Output of a DFT surrogate for materials that may not exist (not calculations):

Ga5AlP5As (Pmm2) was studied in ML-r2SCAN+rVV10, where its ΔEf equals -0.55 eV atom⁻¹.

Cs4SnO4 (P21/c) was studied in ML-DFT (r2SCAN), where its ΔEf equals -1.63 eV atom⁻¹.